# Surrogate-model predictions (not first-principles results)

formula; method; remark; threshold voltage shift [V]
amorphous SiO2/HfO2 with an oxide layer of 75% Ta and 25% C; ML-r²SCAN; "a learned potential made the glass; this method failed a lab check; the HfO2 is largely crystalline"; -0.316
amorphous SiO2/HfO2 with a mixed-oxide dipole layer (50% Mo, 50% La); ML-r²SCAN; "a learned potential made the glass; this method failed a lab check; the HfO2 is largely crystalline"; -0.439
amorphous SiO2/HfO2 with a mixed-oxide dipole layer (50% Nb, 50% Pb); ML-r²SCAN; "a learned potential made the glass; this method failed a lab check; the HfO2 is largely crystalline"; -0.504
a-SiO2/GdO_x/a-HfO2; ML-r²SCAN; "a learned potential made the glass; this method failed a lab check; the HfO2 is largely crystalline"; -0.446
amorphous SiO2/HfO2 with a mixed-oxide dipole layer (50% B, 50% Nb, 3.6×10¹⁴ cations/cm²); ML-r²SCAN; "a learned potential made the glass; this method failed a lab check; the HfO2 is largely crystalline"; -0.192
amorphous SiO2/HfO2 with a mixed-oxide dipole layer (75% Ta, 25% Tm); ML-r²SCAN; "a learned potential made the glass; this method failed a lab check; the HfO2 is largely crystalline"; -0.092
amorphous SiO2/HfO2 with a mixed-oxide dipole layer (75% Nb, 25% Zr); ML-r²SCAN; "a learned potential made the glass; this method failed a lab check; the HfO2 is largely crystalline"; -0.163
amorphous SiO2/HfO2 with a mixed-oxide dipole layer (75% Al, 25% Rb); ML-r²SCAN; "a learned potential made the glass; this method failed a lab check; the HfO2 is largely crystalline"; -0.569
amorphous SiO2/HfO2 with an oxide layer of 50% Ac and 50% Y, at 3.6×10¹⁴ cations/cm²; ML-r²SCAN; "a learned potential made the glass; this method failed a lab check; the HfO2 is largely crystalline"; -0.518
NdO_x-inserted amorphous SiO2/HfO2 at a cation dose of 3.6×10¹⁴ cm⁻²; ML-r²SCAN; "a learned potential made the glass; this method failed a lab check; the HfO2 is largely crystalline"; -0.574
amorphous SiO2/HfO2 with a mixed-oxide dipole layer (50% Cs, 50% Sr); ML-r²SCAN; "a learned potential made the glass; this method failed a lab check; the HfO2 is largely crystalline"; -1.793
amorphous SiO2/HfO2 with a mixed-oxide dipole layer (75% Y, 25% Ce); ML-r²SCAN; "a learned potential made the glass; this method failed a lab check; the HfO2 is largely crystalline"; -0.442
amorphous SiO2/HfO2 with a mixed-oxide dipole layer (75% Ta, 25% Mg); ML-r²SCAN; "a learned potential made the glass; this method failed a lab check; the HfO2 is largely crystalline"; -0.155
amorphous SiO2/HfO2 with an oxide layer of 75% La and 25% Yb; ML-r²SCAN; "a learned potential made the glass; this method failed a lab check; the HfO2 is largely crystalline"; -0.557
amorphous SiO2/HfO2 with an oxide layer of 50% Dy and 50% Po; ML-r²SCAN; "a learned potential made the glass; this method failed a lab check; the HfO2 is largely crystalline"; -0.721
amorphous SiO2/HfO2 with a mixed-oxide dipole layer (75% Y, 25% Ac); ML-r²SCAN; "a learned potential made the glass; this method failed a lab check; the HfO2 is largely crystalline"; -0.459
amorphous SiO2/HfO2 with a mixed-oxide dipole layer (75% Sm, 25% Al); ML-r²SCAN; "a learned potential made the glass; this method failed a lab check; the HfO2 is largely crystalline"; -0.388
amorphous SiO2/HfO2 with a mixed-oxide dipole layer (50% Nb, 50% Sn); ML-r²SCAN; "a learned potential made the glass; this method failed a lab check; the HfO2 is largely crystalline"; -0.159
amorphous SiO2/HfO2 with a mixed-oxide dipole layer (50% Ta, 50% Zr); ML-r²SCAN; "a learned potential made the glass; this method failed a lab check; the HfO2 is largely crystalline"; -0.115
amorphous SiO2/HfO2 with an oxide layer of 50% Sr and 50% Yb, at 3.6×10¹⁴ cations/cm²; ML-r²SCAN; "a learned potential made the glass; this method failed a lab check; the HfO2 is largely crystalline"; -0.763
amorphous SiO2/HfO2 with a mixed-oxide dipole layer (75% Tc, 25% Zr); ML-r²SCAN; "a learned potential made the glass; this method failed a lab check; the HfO2 is largely crystalline"; -0.179
amorphous SiO2/HfO2 with a mixed-oxide dipole layer (75% La, 25% Sc); ML-r²SCAN; "a learned potential made the glass; this method failed a lab check; the HfO2 is largely crystalline"; -0.540
amorphous SiO2/HfO2 with a mixed-oxide dipole layer (50% Ra, 50% Zr); ML-r²SCAN; "a learned potential made the glass; this method failed a lab check; the HfO2 is largely crystalline"; -0.739
amorphous SiO2/HfO2 with an oxide layer of 75% Pr and 25% Ga; ML-r²SCAN; "a learned potential made the glass; this method failed a lab check; the HfO2 is largely crystalline"; -0.487